Surrogate-model predictions

Compound  Method  Remark  Separation work [J m-2]
Ca4P2O(001) (I4/mmm)/CdP2(010) (Pna2_1) interface  surrogate r²SCAN+rVV10  -  0.9
ZrSi2(010) (Cmcm)/RuIn3(001) (P4_2/mnm) interface  surrogate r²SCAN+rVV10  this method failed a lab check: work of separation  2.6